These calculated values have been blurred a little, so none is exact

At the approximate HSE06 level, interstitial Hf atoms in the +4 charge state in GaN (wurtzite) (remark: In r2SCAN a form with the displaced host atom further from the guest, or the host further rearranged, lies up to 0.2 eV below the lowest compact form) shows a migration barrier (within the (0 0 1) plane) of 1.7 eV.

According to approximate r2SCAN, the interstitial As atom in charge state +3 in hexagonal La2O3 (remark: The lowest form's or the saddle's largest moves, in the smaller cell and then in HSE06, add up to over 0.8 Å, so HSE06's value is less sure) has a migration barrier (within the (0 0 1) plane) of 2.59 eV.

According to approximate HSE06, P migration by the interstitial mechanism in Si3N4 (P63/m) (β-phase, charge -1) has a migration barrier (along [0 0 1]) of 0.34 eV.

At the approximate HSE06 level, mobile interstitial Ag in the +1 charge state in HfZrO4 (Pc) (ordered ferroelectric) shows a hopping barrier for long-range diffusion (along [1 0 0]) of 1.35 eV.

At the approximate r2SCAN level, interstitial Mn in the +3 charge state in rhombohedral YOF (unpaired electrons: 4) (remark: r2SCAN's barrier changed by +0.32 eV from the smaller supercell to the larger, so it may not be converged in the cell's size; In r2SCAN a form with the displaced host atom further from the guest, or the host further rearranged, lies up to 0.4 eV below the lowest compact form; In r2SCAN the search met a form with two or more host atoms on other elements' sites, 2.9 eV under the path's top; The r2SCAN search in 96 sites also met a path whose top is at only about 2.0 eV; The lowest form's or the saddle's largest moves, in the smaller cell and then in HSE06, add up to over 0.8 Å, so HSE06's value is less sure) shows a migration energy (within the (0 0 1) plane) of 3.29 eV.

At the approximate r2SCAN level, W interstitial [+2] in zinc-blende GaAs (unpaired electrons: 2) (remark: The search reached its limit of time before it had tried every likely hop, so a lower path is likelier than usual; If the spin changes on the way, to 4 unpaired electrons, the barrier in r2SCAN could be as low as 1.17 eV; If the spin changes on the way, to 4 unpaired electrons, the barrier in HSE06 could be as low as 1.24 eV) shows a migration energy (in all three dimensions) of 1 eV.

According to approximate HSE06, N on the Si site paired with a Si vacancy with charge -2 in SiC (P63mc) (4H, unpaired electrons: 1) has an activation energy for migration (within the (0 0 1) plane) of 6.43 eV.

According to approximate r2SCAN, the -2 state of W_Hf + V_Hf complex in HfO2 (P21/c) (monoclinic) (remark: The r2SCAN search in the smaller supercell gave a path whose top lies 0.2 eV above this path's highest saddle in that same cell) has a migration barrier (along [0 0 1]) of 2.86 eV.

According to approximate r2SCAN, arsenic hopping via vacancies in NiSi2 (Fm-3m) (fluorite-type, on Si's site, paired with a vacancy of Si) has a hopping barrier for long-range diffusion (in all three dimensions) of 1.46 eV.

According to approximate r2SCAN, O in interstitial configuration carrying total charge 0 in SiGe (F-43m) (ordered zinc-blende) (remark: The final single points moved r2SCAN's barrier by -0.16 eV, so it depends on the k-points, or on which electronic state a run finds) has a migration barrier (in all three dimensions) of 2.35 eV.

At the approximate HSE06 level, Cl_i [-1] in LaAlO3 (R-3c) (rhombohedral) (remark: The lowest form's or the saddle's largest moves, in the smaller cell and then in HSE06, add up to over 0.8 Å, so HSE06's value is less sure) shows an activation energy for migration (in all three dimensions) of 1.59 eV.

According to approximate r2SCAN, Al_i with charge +3 in α-quartz SiO2 has a migration barrier (along [0 0 1]) of 0.76 eV.